Estimated by a model fitted to DFT

| compound | method | ideal work of separation [J/m^2] |
|---|---|---|
| hexagonal ScTe(10-11) on cubic RuAl(100) | ML-estimated r2SCAN+rVV10 | 4.5 |